Machine-learning estimates, not calculations

Formula & Case & Functional & Remark & Result \\
\hline
bixbyite In2O3 & Ti substituting for In paired with a Co atom at an interstitial site & surrogate HSE06 & shallow levels aren't counted & transition level below conduction band (+3/+2) 1.01 eV \\
rutile SnO2 & Ca on Sn's site next to P on Sn's site & ML-estimated HSE06 & shallow levels aren't counted & transition level below conduction band (0/-1) 1.75 eV \\
wurtzite GaN & Mg atom occupying a Ga site paired with a Ga vacancy & estimated HSE06 & shallow levels aren't counted & transition level below conduction band (+1/0) 2.61 eV \\
bulk 2H-MoS2 & nearest-neighbour pair of the Sn_Mo substitutional defect and Ti on the Mo sublattice & ML-predicted HSE06 & shallow levels aren't counted & transition level below conduction band (-2/-3) 0.19 eV \\